Provenance: each value below was estimated by a machine-learned model emulating the named method, and none was calculated or measured. Some random noise has been added.

Within the ML-HSE06 approximation, the defect-defect binding energy for one Co atom in an interstitial position and interstitial Ta on neighbouring sites in SiGe, ordered as zinc blende (the real alloy is random) (remark: all defects neutral) takes the value 1.3 eV.
The entry for the nearest-neighbour configuration of Ag occupying one Al site and a single Ba atom replacing Al in wurtzite AlN (remark: all defects neutral) records the ML-HSE06 pair binding energy as 0.07 eV.
The ML-HSE06 value of the pair dissociation energy (energy needed to split the neutral pair into isolated neutral defects) for one Cl atom in place of a host As atom with interstitial Cl as its nearest neighbour in In0.5Ga0.5As, with In and Ga in alternate (001) planes (the real alloy is mostly random) is 2.2 eV.
ML-r2SCAN segregation energy per dopant atom for an extra Co atom between lattice sites sitting between the amorphous TiO2 film and the Si(001) surface (remark: an idealized interface; a learned potential made the glass): -0.9 eV.
Next is Re substituting for Ca and the V_F defect side by side in CaF2 (remark: all defects neutral), where ML-HSE06 puts the defect-pair binding energy at -0.6 eV.
Modelling the nearest-neighbour configuration of the Ni_i defect and Cl at an interstitial site in GaAs (F-43m) with ML-HSE06, one finds that the complex binding energy (sum of the two neutral formation energies minus that of the neutral pair) is about 0.80 eV.
Going by ML-r2SCAN+rVV10, the relaxed film-substrate work of separation for NbB(111) (CrB structure) coated with Tl(0001), with 8.5 atoms of Cl per square nanometre at the boundary (remark: this method has passed no lab check, and failed one on pairs that react) should be about 0.58 J/m2.
According to ML-HSE06, the pair binding energy for interstitial Hf and O at a site normally held by C side by side in 3C-SiC (remark: all defects neutral) equals 2.4 eV.
When Ir(111) on VN(001) (rock salt structure) with 7.6 atoms of Cl per square nanometre between them (remark: this method has passed no lab check, and failed one on pairs that react) is treated with ML-r2SCAN+rVV10, the relaxed work of separation is about 1.1 J/m2.
Within the ML-r2SCAN+rVV10 approximation, the relaxed separation energy per unit area for NiAl(110) in contact with Ta2C(01-12) (anti-CdI2 structure) across an interface containing N impurities at 1.0e15 cm⁻² (remark: this method has passed no lab check, and failed one on pairs that react) takes the value about 2.9 J/m2.
Q: What is the ML-r2SCAN relaxed work of separation (impurity left on the energetically preferred surface) for the Sn(100)/Li2O(111) (antifluorite structure) boundary decorated with a sheet density of 5.1e14 P atoms per cm² (remark: not checked against measurements)? A: 0.45 J/m².
If you need the association energy (energy released on pairing, with all species neutral) for one Pt atom in place of a host Si atom immediately neighbouring substitutional Cd on the Si site in α-quartz SiO2, ML-HSE06 gives 2.57 eV.
Entry for interstitial Ru next to H on the O sublattice in ZrSiO4: ML-HSE06 binding energy (cost of moving the two defects far apart, all species neutral) = about 3.8 eV.
In this work, the pair binding strength (energy by which the neutral pair lies below its separate neutral constituents) for monolayer MoSe2 containing the Y_Mo substitutional defect and Au at a site normally held by Mo as nearest neighbours at the ML-HSE06 level is 1.1 eV.
Within ML-r2SCAN+rVV10, the interfacial work of separation for a layer of Fe(110) on a substrate of BaO-ended BaTiO3(001) (cubic perovskite structure) with S at 0.67 monolayer coverage sandwiched between them (remark: this method failed a lab check: a work of adhesion's change between two substrates) comes to about 0.2 J/m2.
The short answer is that the ML-r2SCAN+rVV10 interfacial work of separation for the La(001)/GaN(11-20) (wurtzite structure) boundary decorated with 13.2 atoms of O per square nanometre (remark: this method failed its lab check) is about 0.9 J/m2.
In the ML-r2SCAN+rVV10 description of rutile-type TiO2(110) coated with Cu3Au(111), with 2.1 Cl atoms per square nanometre at the boundary (remark: this method failed a lab check: a work of adhesion's change between two substrates), the relaxed work of separation is 0.8 J/m2.
